"Fe0.68Ni0.32O6Sr2Te","ML-estimated maximum zone-centre phonon frequency","779 cm^-1"
"In2AgSbSe2 (I-4m2)","ML-estimated maximum zone-centre phonon frequency","203 cm^-1"
"K3PrP2","ML-estimated maximum zone-centre phonon frequency","267 cm^-1"
"NiTe2F","ML-estimated maximum zone-centre phonon frequency","277 cm^-1"
"SnNCl","ML-estimated maximum zone-centre phonon frequency","735 cm^-1"